# Values estimated by a neural network for materials that may not exist (not simulated directly)

With ML-r2SCAN+rVV10 with HSE06 band edges, we obtain for 1L-MoSe₂ in contact with Ag(110) (remark: this method failed a lab check) a ΦBn of 0.4 eV.
With ML-r2SCAN+rVV10 with HSE06 band edges, we obtain for 1L-GaS in contact with MoSi₂(110) (remark: this method failed a lab check) a ΦBn of 0.5 eV.
With ML-r2SCAN+rVV10 with HSE06 band edges, we obtain for 1L-HfSe₂ in contact with Os(0001) (remark: this method failed a lab check) a ΦBn of 0.3 eV.
With ML-r2SCAN+rVV10 with HSE06 band edges, we obtain for 1L-SnSe₂ in contact with ZrSiTe (remark: this method failed a lab check) a ΦBn of 0.2 eV.
Calculations on 1L-SnSe in contact with PtTe with ML-r2SCAN+rVV10 with HSE06 band edges (remark: this method failed a lab check) yield a ΦBn of 1.2 eV.
With ML-r2SCAN+rVV10 with HSE06 band edges, we obtain for 1L-WSi₂N₄ in contact with Rh(111) (remark: this method failed a lab check) a ΦBn of 1.4 eV.
Calculations on monolayer GaTe on Ga(010) with ML-r2SCAN+rVV10 with HSE06 band edges (remark: this method failed a lab check) yield a ΦBn of 0.7 eV.
With ML-r2SCAN+rVV10 with HSE06 band edges, we obtain for monolayer BiOBr on Au(110) (remark: this method failed a lab check) a ΦBn of -0.3 eV.